Estimates for ideal, clean interfaces

{"compound": "hexagonal Ti₂GaC(0001) on cubic ScPd₃(110)", "method": "surrogate r²SCAN+rVV10", "ideal work of separation (W_sep) [J m-2]": 4.43}
{"compound": "I4/mcm Ta5Ge3(110) on Pm-3m Cu3Au(100)", "method": "surrogate r²SCAN+rVV10", "ideal work of separation (W_sep) [J m-2]": 3.81}